| Crystal | Symmetry | Functional | Remark | Highest Γ-point phonon frequency [1/cm] |
|---|---|---|---|---|
| ZrMoN | P-62m | ML-r2SCAN meta-GGA | without LO-TO splitting | 572 |
| Cd3ClF5 | R-3m | ML-r2SCAN+rVV10 | without LO-TO splitting | 420 |
| orthorhombic CaLaCoO4 | #62 | ML-r2SCAN meta-GGA | without LO-TO splitting | 670 |
| Hg2SiF6 | P-1 | ML-r2SCAN meta-GGA | without LO-TO splitting | 799 |
| cubic YbMg2CuAs8Pd2 | #198 | ML-r2SCAN meta-GGA | without LO-TO splitting | 282 |
| monoclinic Cs2TlYCl6 | #14 | ML-r2SCAN+rVV10 | without LO-TO splitting | 281 |
| orthorhombic MgSc2Se4 | #63 | ML-r2SCAN+rVV10 | without LO-TO splitting | 323 |
| orthorhombic Be3P4 | #20 | ML-r2SCAN+rVV10 | without LO-TO splitting | 650 |
| BaY2Te8As4S2 | R-3m | ML-r2SCAN+rVV10 | without LO-TO splitting | 276 |
| monoclinic C4H14Cl2NO8Sm | #4 | ML-r2SCAN+rVV10 | without LO-TO splitting | 3686 |
| tetragonal Na2Ti4O9 | #82 | ML-HSE06 hybrid DFT | without LO-TO splitting | 927 |
| Al7CdGaCu3Sb3O22 | C2 | ML-r2SCAN meta-GGA | without LO-TO splitting | 815 |
| PdInF6 | P-1 | ML-r2SCAN meta-GGA | without LO-TO splitting | 575 |
| Sr7LiMo2W14O48 | P1 | ML-r2SCAN meta-GGA | without LO-TO splitting | 895 |
| orthorhombic CsNH2SO3 | #62 | ML-r2SCAN meta-GGA | without LO-TO splitting | 3434 |
| tetragonal K8NaCuSI2O3 | #129 | ML-r2SCANh | without LO-TO splitting | 543 |
| monoclinic Sr3Se4Br2 | #15 | ML-r2SCAN+rVV10 | without LO-TO splitting | 237 |
| MgTa2Cd3Au2O12 | P2221 | ML-r2SCAN meta-GGA | without LO-TO splitting | 814 |
| tetragonal BaAg2O2 | #141 | ML-r2SCAN meta-GGA | without LO-TO splitting | 521 |
| monoclinic N2H8Co2O8Ir2 | #14 | ML-r2SCAN+rVV10 | without LO-TO splitting | 3636 |
| Ba2ZnSbN | P21/m | ML-r2SCAN+rVV10 | without LO-TO splitting | 576 |
| orthorhombic ordered Rb0.5Na0.5BaP | #23 | ML-r2SCAN+rVV10 | without LO-TO splitting | 233 |
| BaSrZn2AgP3 | P-1 | ML-r2SCAN meta-GGA | without LO-TO splitting | 298 |
| orthorhombic ZrFeP | #62 | ML-r2SCAN meta-GGA | without LO-TO splitting | 373 |